formula, space group, system, method, remark, result
Si0.49Al0.34Y0.17O1.16N0.39 glass, -, -, ML-r2SCAN+rVV10, a learned potential made the glass, formation energy relative to the pure elements -2.7 eV per atom
Cs4Na2Ti2O7, P21/c, (001) surface, ML-r²SCAN, -, γ_surf 0.3 J m-2
Al2GeMgO6, R-3m, -, ML-r²SCAN, -, formation energy from the elements -2.7 eV per atom
B2BeSi2, Pnma, Ge substituting for B (Ge(B)), ML-r2SCAN with HSE06 band edges, further charges may be stable, (+/0) thermodynamic transition level above the valence band edge 0.9 eV
hexagonal InN (0001)A covered by tetragonal TaO2 (100), -, -, ML-r2SCAN+rVV10 with HSE06 band edges, this method failed a lab check, E_c − E_F at the interface -0.7 eV
SiO2-B2O3-P2O5 glass (molar ratio 71.8:22.4:5.8), -, -, ML-r²SCAN, a learned potential made the glass, static dielectric constant 3.7
"rock-salt KF (100) deposited on SiO2 (100) (I-42d), lattice match 2", -, -, ML-r2SCAN+rVV10, this method failed a lab check, work per unit area to separate the interface into two free surfaces 1.1 J m-2
Ba6RhIr, Pmc21, (010) surface, ML-r²SCAN, -, vacuum work function 2.2 eV
Ag2GeMgTe4, Pc, -, ML-r2SCANh, without LO-TO splitting, maximum zone-center phonon frequency (no LO-TO splitting) 260 cm⁻¹
S60Ge15As13Ga12 glass, -, -, ML-r2SCAN+D3, a learned potential made the glass, predicted bandgap energy with band tails omitted 2.1 eV
AgBPt2, P63/mmc, -, ML-r²SCAN, -, B_0 187 GPa
Cs2Ni2PuS4, P3m1, "neutral Cs vacancy (V(Cs)), at the Cs-rich extreme", ML-r²SCAN, -, ΔE_f 2.4 eV
Zr0.84Hf0.16O1.36N0.43 glass, -, -, ML-r2SCAN+rVV10, a learned potential made the glass, E-modulus 149 GPa
(11-20)-oriented Cu6GePb3Rh2Y surface, P3m1, -, ML-r²SCAN, -, γ_surf 1.0 J m-2
Ca6TiO8, Fm-3m, -, ML-r2SCAN+U, without LO-TO splitting, maximum zone-center phonon frequency (no LO-TO splitting) 574 cm⁻¹
In5BiSe, P1, -, ML-r2SCAN+rVV10, -, B_0 34 GPa
(01-12)-oriented KTe2Y surface, R-3m, from the bulk band edges, ML-HSE, -, ionization energy 4.9 eV
crystalline Ru3Hf gate electrode on a-Al2O3, -, -, ML-r²SCAN, a learned potential made the glass; this method failed a lab check, effective work function 4.3 eV
Al5Zn3, I4/mcm, -, ML-r²SCAN, -, predicted electronic band gap 0.0 eV
(210)-oriented Ni2Ru surface, Pnma, -, ML-r²SCAN, -, vacuum work function 5.0 eV
(100)-oriented MgS surface, Fm-3m, from the bulk band edges, ML-HSE, -, ionization energy 5.9 eV
Pd6SSe11Ti2Tl, I4mm, "neutral Se vacancy (V(Se)), at the Se-rich extreme", ML-r²SCAN, -, ΔE_f 1.5 eV
trigonal GeO2 (10-11) covered by hexagonal Ti5Si3 (0001), -, -, ML-r2SCAN+rVV10 with HSE06 band edges, this method failed a lab check, E_c − E_F at the interface 0.2 eV
As2CaMn2, I4/mmm, -, ML-r2SCAN+rVV10, -, electron band mass 0.8 m₀
(11-1)-oriented Co2NiTe6 surface, C2/m, -, ML-RPBE, -, RPBE adsorption energy of O 1.6 eV
Co2NiPt, P42/mmc, -, ML-r2SCAN+rVV10, -, formation energy from the elements -0.1 eV per atom
BaBiIO2, Cmcm, -, ML-HSE, -, high-frequency dielectric constant ε_∞ 4.2
non-crystalline Co61Zr26B13, -, -, ML-r²SCAN, a learned potential made the glass; the modulus is about 15% above a fully relaxed glass's, E-modulus 134 GPa
fcc Pd, -, dilute Zr dopant, ML-r²SCAN, -, solution energy relative to the elemental solute -3.7 eV
ZrO2-SiO2-WO3 glass (molar ratio 65:18:17), -, -, ML-r2SCAN+rVV10, a learned potential made the glass, E-modulus 94 GPa
La9AgF29, P42mc, "(112) surface, from the bulk band edges", ML-HSE, -, ionization energy 8.7 eV
"interface of InGaSb (In content 87.5%) with InSb, strained to InSb (001)", -, -, ML-HSE06 + spin-orbit coupling, this method failed a lab check, CBO (InSb relative to In0.875Ga0.125Sb) 0.1 eV